Machine-learning estimates, not calculations

ML-predicted r2SCAN+rVV10 predicts that a cubic SrPd₂(100)/α-W(111) junction has an interface separation energy of 3.25 J/m^2.
ML-predicted r2SCAN+rVV10 gives Fm-3m Ag(100) on Fm-3m Co2FeAl(110) an interface separation energy of 2.76 J/m^2.
ML-predicted r2SCAN+rVV10 predicts that a trigonal V₆C₅(0001)/orthorhombic iron carbide (010) junction has an interface separation energy of 5.25 J/m^2.
ML-predicted r2SCAN+rVV10 gives a cubic antiperovskite Ca₃PN(110)/ε-ZnO₂H₂(001) junction an interface separation energy of 0.98 J/m^2.
ML-predicted r2SCAN+rVV10 predicts that Pm-3n Mo3Si(100) on Pm-3n W(110) has an interface separation energy of 5.7 J/m^2.
ML-predicted r2SCAN+rVV10 predicts that a monoclinic Cu₆Sn₅(001)/body-centered cubic potassium(100) junction has an interface separation energy of 1.18 J/m^2.
ML-predicted r2SCAN+rVV10 predicts that a rhodium(001)/yttrium orthoaluminate (100) stack (remark: this method failed a lab check: a work of adhesion's change between two substrates) has a work of interfacial separation per unit area of 1.64 J/m^2.
ML-predicted r2SCAN+rVV10 gives a rhombohedral Bi₂Te₂Se(0001)/hexagonal molybdenum disulfide (0001) junction an interface separation energy of 0.26 J/m^2.
ML-predicted r2SCAN+rVV10 gives an orthorhombic hafnium monosilicide (210)/cubic niobium-germanium(100) junction an interface separation energy of 3.88 J/m^2.
ML-predicted r2SCAN+rVV10 predicts that a cubic ZrMo₂(110)/tetragonal magnesium fluoride (100) junction (remark: this method failed a lab check: work of separation) has an interface separation energy of 1.05 J/m^2.
ML-predicted r2SCAN+rVV10 gives a hexagonal manganese arsenide (101̄0)/cubic ScPd₃(111) junction an interface separation energy of 2.28 J/m^2.
ML-predicted r2SCAN+rVV10 gives a tetragonal zinc gallium telluride (100)/cubic sodium bromide (100) junction an interface separation energy of 0.17 J/m^2.
ML-predicted r2SCAN+rVV10 predicts that a tin selenide (111) [Cmcm]/rhombohedral RbHoO₂(0001) junction has an interface separation energy of 0.29 J/m^2.
ML-predicted r2SCAN+rVV10 gives an orthorhombic Rb₂Se₃(010)/cubic cesium tellurium bromide (100) junction an interface separation energy of 0.25 J/m^2.
ML-predicted r2SCAN+rVV10 predicts that a chalcopyrite silver aluminum telluride (110)/trigonal hafnium disulfide (0001) junction has an interface separation energy of 0.17 J/m^2.
ML-predicted r2SCAN+rVV10 predicts that a niobium(110)/barium tungstate (001) stack (remark: this method failed a lab check: a work of adhesion's change between two substrates) has a work of interfacial separation per unit area of 1.47 J/m^2.